Estimates from a network trained on simulations for possibly hypothetical materials (not first-principles results):

With ML-r²SCAN, we obtain for Al8Cu9Ag4 in #230 an E_form of -0.11 eV/atom.